formula & functional & remark & result \\
\hline
a-GeAsTeS (atomic ratio Ge:As:Te:S = 4:45:44:7) & ML-r²SCAN+D3 & a learned potential made the glass & estimated electronic band gap ignoring tail states 1.1 eV \\
a-Si–Ti–La–O–N (19.2 at.% Si, 11.9 at.% Ti, 5.1 at.% La, 51.7 at.% O and 12.1 at.% N) & ML-HSE06 hybrid DFT & a learned potential made the glass & estimated bandgap with tail states 3.5 eV \\
a-Si–Mg–O (24 at.% Si, 14.1 at.% Mg and 62 at.% O) & ML-HSE06 hybrid DFT & a learned potential made the glass & estimated bandgap with tail states 5.5 eV \\
a-Si–Ta–O–N (29.2 at.% Si, 6 at.% Ta, 48 at.% O and 16.9 at.% N) & ML-HSE06 hybrid DFT & a learned potential made the glass & estimated bandgap with tail states 3.5 eV \\
a-GeTeSe (atomic ratio Ge:Te:Se = 32:53:15) & ML-HSE06 hybrid DFT & a learned potential made the glass & estimated electronic band gap ignoring tail states 1.4 eV \\
a-AsSbSe (atomic ratio As:Sb:Se = 38:13:49) & ML-r²SCAN+D3 & a learned potential made the glass & estimated electronic band gap ignoring tail states 1.6 eV \\
amorphous As32Si10Te51Se7 & ML-r²SCAN+D3 & a learned potential made the glass & estimated electronic band gap ignoring tail states 1.2 eV \\
a-AsSbTe (atomic ratio As:Sb:Te = 34:21:45) & ML-r²SCAN+D3 & a learned potential made the glass & estimated electronic band gap ignoring tail states 1.0 eV \\